Surrogate-model predictions for materials that may not exist (not first-principles results):

Q: What does ML-r2SCAN+rVV10 with HSE06 band edges give for Ge vacancy in PbSn6GeS8 in Cm (in the growth that favours it most) (remark: further charges may be stable)?
A: The defect formation energy at the valence band maximum (q = +1) is 1.48 eV.

Task: estimate the ML-r2SCAN result for orthorhombic YBiAl₂ in No. 63.
Answer: unscreened free-electron (Drude) plasma energy 3.88 eV

Q: What does ML-r2SCAN shifted to the HSE06 gap give for tetragonal RbCO in No. 139?
A: The threshold energy for direct absorption of 1 per micrometer is 4.45 eV.

Task: estimate the ML-r2SCAN shifted to the HSE06 gap result for TlBiPdS3 in Cmcm.
Answer: refractive index along the c axis at 589 nm 4.55

Q: What does ML-r2SCAN+rVV10 give for the rhombohedral B₆O(011̄2)/rhombohedral TeO₃(101̄1) interface?
A: The interface dipole potential step ΔV is -2.08 eV.

Task: estimate the ML-r2SCAN result for trigonal Ca₆Ta₂Mo in No. 147.
Answer: interband ε2 at 1.5 eV 18.5

Task: estimate the ML-r2SCAN result for tetragonal MgGa₂Ag in No. 123.
Answer: reflectance (λ = 633 nm) 80.3 %

Task: estimate the ML-r2SCAN result for orthorhombic MoCo₂ in No. 63.
Answer: worst-axis ρ0λ 24.5 ×10⁻¹⁶ Ω m²